A fitted model's guesses for real and hypothetical materials (not first-principles results).

| compound | space group | system | functional | remark | result |
|---|---|---|---|---|---|
| Ni2HgGeS4 | Pmn21 | Ni migration by the interstitial mechanism, charge: 1, path: the easiest | ML-r²SCAN on a learned potential's paths | - | activation energy for migration 0.5 eV |
| YCuBeO4(O2) | P1, no. 1 | - | ML-HSE | - | optical dielectric constant 4.6 |
| Zn2TeSe | P-4m2, no. 115 | (1 0 0) slab, from the bulk band edges | ML-r²SCAN+rVV10 | - | ionization potential 5.5 eV |
| Nb15CoB16 | Cmm2, no. 35 | - | ML-r²SCAN | - | estimated energy gap 0.0 eV |
| C3H11ClNOP | P-1, no. 2 | - | ML-r²SCAN+rVV10 | - | effective mass of holes 13 mₑ |
| Ta4Ti6GeIr11 | Pmm2, no. 25 | - | ML-r²SCAN | - | plasma frequency 3.5 eV |
| Tm6Cu16Al7 | Fm-3m, no. 225 | - | ML-r²SCAN | - | elastic shear modulus 62 GPa |
| InGaAs (25% In)/Al0.625Ga0.375As0.5Sb0.5 heterostructure, strained to AlSb (001) | - | - | ML-HSE06 + spin-orbit coupling | this method failed a lab check | VBO (In0.25Ga0.75As relative to Al0.625Ga0.375As0.5Sb0.5) 0.1 eV |